Surrogate-model predictions for possibly hypothetical materials (not first-principles results).

With ML-r2SCAN+rVV10, we obtain for the YPt3(100)/CsGeI3(11-20) interface (remark: this method failed a lab check) a W_sep of 1.2 J m⁻².
Calculations on the CaMg2Bi2(0001)/KO(111) interface with ML-r2SCAN+rVV10 (remark: this method failed a lab check) yield a W_sep of 0.7 J m⁻².
With ML-r2SCAN+rVV10, we obtain for P6/mmm YB2(10-11) on Pbam Pb3O4(100) (remark: this method failed a lab check) a W_sep of 3.2 J m⁻².
Calculations on the Sb2Te3(0001)/NaRhO2(10-14) interface with ML-r2SCAN+rVV10 (remark: this method failed a lab check) yield a W_sep of 0.6 J m⁻².
With ML-r2SCAN+rVV10, we obtain for the Nb2O5(100)/MoSe2(0001) interface (remark: this method failed a lab check) a W_sep of 0.4 J m⁻².
Calculations on P63mc AlN(11-20) on I-42d CuBS2(101) with ML-r2SCAN+rVV10 (remark: this method failed a lab check) yield a W_sep of 1.3 J m⁻².
Calculations on the SnO2(100)/BaSnO3(100) interface, coincidence cell 3 with ML-r2SCAN+rVV10 (remark: this method failed a lab check) yield a W_sep of 1.4 J m⁻².
With ML-r2SCAN+rVV10, we obtain for the PtO2(110)/TiSi(001) interface, coincidence cell 4 (remark: this method failed a lab check) a W_sep of 4.3 J m⁻².
With ML-r2SCAN+rVV10, we obtain for Fd-3m LaRh2(100) on Fm-3m SrO(100) (remark: this method failed a lab check) a W_sep of 1.3 J m⁻².
With ML-r2SCAN+rVV10, we obtain for the ZrS2(0001)/Al4C3(0001) interface (remark: this method failed a lab check) a W_sep of 0.5 J m⁻².
Calculations on the Ta5N6(0001)/SiO2(101) [I-42d] interface with ML-r2SCAN+rVV10 (remark: this method failed a lab check) yield a W_sep of 2.7 J m⁻².
Calculations on the AlInAs2(100) [zincblende (110)]/MoSe2(0001) interface with ML-r2SCAN+rVV10 (remark: this method failed a lab check) yield a W_sep of 0.3 J m⁻².